Properties predicted by machine learning for real and hypothetical materials (not calculations):

ML-r2SCAN+rVV10 with HSE06 band edges gives a Zr atom occupying an In lattice site (Zr_In) in InP (indium phosphide) [P6₃mc, #186] (under the most favorable growth conditions for the defect) (remark: further charges may be stable) a defect formation energy with EF halfway between the VBM and CBM of 1.8 eV. an ML model of the study of a defect (r2SCAN, against HSE06's band edges) predicts that a Pd atom occupying an Y lattice site (Pd_Y) in YVO₄ (yttrium orthovanadate) [I4₁/a, #88] (remark: further charges may be stable) has a ΔEf of the defect at midgap under optimal growth conditions for its formation of 1.9 eV. ML-r2SCAN with HSE06 band edges gives F on O's site in Sm8Mg4IrPd3O24 [P31] (in the growth that favours it most) (remark: further charges may be stable) a defect formation energy with EF halfway between the VBM and CBM of 0.7 eV. ML-r2SCAN+rVV10 with HSE06 band edges predicts that a La vacancy (V_La) in La₃HSnSe₇ [Cc, #9] (under the most favorable growth conditions for the defect) (remark: further charges may be stable) has a defect formation energy with EF halfway between the VBM and CBM of 1.6 eV. ML-r2SCAN with HSE06 band edges gives C on P's site in Be2GeSiP4 [I-4] (in the growth that favours it most) (remark: further charges may be stable) a defect formation energy with EF halfway between the VBM and CBM of 1.9 eV. ML-r2SCAN with HSE06 band edges predicts that a Sb vacancy (V_Sb) in Ba₄Sb₆O₁₉ [I23, #197] (under the most favorable growth conditions for the defect) (remark: further charges may be stable) has a defect formation energy with EF halfway between the VBM and CBM of 7.6 eV. an ML model of the study of a defect (r2SCAN, against HSE06's band edges) gives H at an interstitial site (Hᵢ) in BeSiAs₂ [I4̄2d, #122] (remark: further charges may be stable) a ΔEf of the defect at midgap under optimal growth conditions for its formation of 2.2 eV. an ML model of the study of a defect (r2SCAN, against HSE06's band edges, with one trapped carrier's self-interaction removed) gives a P atom occupying a Se lattice site (P_Se) in ordered BeSe₀.₇₅S₀.₂₅ [Pmn2₁, #31] (remark: further charges may be stable) a ΔEf of the defect at midgap under optimal growth conditions for its formation of 0.2 eV. ML-r2SCAN with HSE06 band edges predicts that an Y atom occupying a Nb lattice site (Y_Nb) in InNbO₄ (indium niobate) [P2/c, #13] (under the most favorable growth conditions for the defect) (remark: further charges may be stable) has a defect formation energy with EF halfway between the VBM and CBM of 1.4 eV. ML-r2SCAN with HSE06 band edges gives a F atom occupying an O lattice site (F_O) in In₂TiO₅ (indium titanate) [Pnma, #62] (under the most favorable growth conditions for the defect) (remark: further charges may be stable) a defect formation energy with EF halfway between the VBM and CBM of -1.4 eV. ML-r2SCAN with HSE06 band edges gives Sc vacancy in Ac2Sc3Al7N12 [Pmc21] (in the growth that favours it most) (remark: further charges may be stable) a defect formation energy with EF halfway between the VBM and CBM of 4.7 eV. ML-r2SCAN with HSE06 band edges predicts that a Pb atom occupying a Bi lattice site (Pb_Bi) in BiCuPdSe₃ [P2₁2₁2₁, #19] (under the most favorable growth conditions for the defect) (remark: further charges may be stable) has a defect formation energy with EF halfway between the VBM and CBM of 0.3 eV.